Machine-learned estimates follow: all values approximate what the named method would give, and none is a calculation or measurement. Some random noise has been added.

For the Ca2N/Si(111) interface with an extra Ti atom between lattice sites (remark: an idealized interface), the best-site segregation energy (interface minus semiconductor interior) expected from estimated r²SCAN is -0.73 eV.
Estimated relaxed separation energy per unit area for Cr(110) bonded to Ta2C(0001) (anti-CdI2 type) with 12.0 Zr atoms per square nanometre in between (remark: not checked against measurements) (estimated r²SCAN): 4.26 J m⁻².
Q: What is the estimated HSE06 binding energy of the complex (> 0 is attractive) for neutral defects for the Na–Ag complex ($\mathrm{Na_{i}}$–$\mathrm{Ag_{i}}$) in α-quartz germanium(IV) oxide? A: 1.3 eV.
Density functional theory with estimated r²SCAN puts the bulk-to-interface transfer energy (dopant energy at the best interface site minus that in the semiconductor) for an interstitial vanadium atom in the interfacial region of Mo/SiGe(110) (remark: an idealized interface) at -2.8 eV.
In the case of an interface holding 6.8 atoms/nm² of Mg between TiAl(101) and ZrO2-terminated BaZrO3(001) (cubic perovskite type) (remark: not checked against measurements), the interfacial work of separation from estimated r²SCAN is about 1.07 J m⁻².
The estimated r²SCAN prediction for the relaxed adhesion energy (work per area to split the interface, minimized over which surface keeps the impurity) of Co(0001) bonded to LaScO3(100) (orthorhombic perovskite type) with 2/3 ML of F in between (remark: not checked against measurements) is about 1.3 J m⁻².
Note that the estimated r²SCAN relaxed interfacial work of separation for the interface between Cu(111) and SnO2(101) (rutile type) containing P at an areal density of 2.5 nm^-2 (remark: not checked against measurements) is about 0.7 J m⁻².
Our estimated HSE06 estimate of the binding energy of the added interstitial for S at an interstitial site bound to a monovacancy with one Ga substituted in its first shell in elemental silicon (Si) (remark: all defects neutral) is 5.5 eV.
